Machine-learning estimates, not calculations

The sodium–scandium complex (Na_Al–Sc_Al) in rhombohedral lanthanum aluminate was studied in ML-estimated HSE06, where its binding energy (positive if they attract) (Na_Al(+1) + Sc_Al(0) → Na_Al–Sc_Al(+1)) equals 0.13 eV.

Within ML-estimated HSE06, the carbon–chlorine complex (C_Si–Cl_Si) in silicon (Si) is found to have a binding energy (positive if they attract) (C_Si(0) + Cl_Si(0) → C_Si–Cl_Si(0)) of 1.24 eV.

Within ML-estimated HSE06, the iron–vacancy complex (Fe_Hf–v_O) in o-hafnium oxide in Pca2_1, #29 is found to have a binding energy (positive if they attract) (Fe_Hf(+1) + v_O(+2) → Fe_Hf–v_O(+3)) of 0.11 eV.

Within ML-HSE06, the copper–beryllium complex (Cu_Zn–Be_i) in zinc oxide (ZnO) is found to have a binding energy (positive if they attract) (between neutral defects) of 1.59 eV.

Within ML-HSE06, C on O's site next to interstitial Fe in α-Al2O3 in R-3c is found to have a binding energy (positive if they attract) (C_O(+2) + Fe_i(+2) → C_O–Fe_i(+4)) of 0.46 eV.

The barium–calcium complex (Ba_Al–Ca_Al) in aluminum nitride (AlN) was studied in ML-estimated HSE06, where its binding energy (positive if they attract) (Ba_Al(-1) + Ca_Al(-1) → Ba_Al–Ca_Al(-2)) equals -0.34 eV.

The boron–scandium complex (B_Zr–Sc_Hf) in HZO (HfZrO4) in Pc, #7 (an ordered alloy) was studied in surrogate HSE06, where its binding energy (positive if they attract) (B_Zr(-3) + Sc_Hf(-1) → B_Zr–Sc_Hf(-4)) equals -0.24 eV.

The hafnium–copper complex (Hf_Y–Cu_i) in cubic yttrium oxide was studied in ML-HSE06, where its binding energy (positive if they attract) (between neutral defects) equals 1.18 eV.

The cadmium–magnesium complex (Cd_Be–Mg_Be) in bromellite (beryllium oxide) was studied in ML-predicted HSE06, where its binding energy (positive if they attract) (between neutral defects) equals -0.02 eV.

The molybdenum–selenium complex (Mo_Zn–Se_Te) in zinc telluride (ZnTe) was studied in estimated HSE06, where its binding energy (positive if they attract) (Mo_Zn(-1) + Se_Te(0) → Mo_Zn–Se_Te(-1)) equals 0.25 eV.

Within estimated HSE06, the chlorine–sulfur complex (Cl_O–S_O) in monoclinic zirconia in P2_1/c, #14 is found to have a binding energy (positive if they attract) (Cl_O(+1) + S_O(+2) → Cl_O–S_O(+3)) of 0.27 eV.

Within ML-HSE06, the tin–chromium complex (Sn_Si–Cr_i) in beta-silicon nitride in P6_3/m, #176 is found to have a binding energy (positive if they attract) (Sn_Si(0) + Cr_i(0) → Sn_Si–Cr_i(0)) of 0.85 eV.

The carbon–fluorine complex (C_P–F_P) in indium phosphide (InP) was studied in ML-estimated HSE06, where its binding energy (positive if they attract) (C_P(-1) + F_P(+2) → C_P–F_P(+1)) equals 0.71 eV.

The aluminum–tellurium complex (Al_Zr–Te_O) in zirconium silicate (ZrSiO4) in I4_1/amd, #141 was studied in ML-HSE06, where its binding energy (positive if they attract) (Al_Zr(-1) + Te_O(+1) → Al_Zr–Te_O(0)) equals 1.67 eV.

The iron–tantalum complex (Fe_W–Ta_W) in 2H-tungsten diselenide in P6_3/mmc, #194 was studied in surrogate HSE06, where its binding energy (positive if they attract) (Fe_W(0) + Ta_W(-1) → Fe_W–Ta_W(-1)) equals -0.05 eV.

Within estimated HSE06, the arsenic–lanthanum complex (As_Si–La_Hf) in zircon-type hafnium silicate is found to have a binding energy (positive if they attract) (As_Si(-1) + La_Hf(-1) → As_Si–La_Hf(-2)) of -0.09 eV.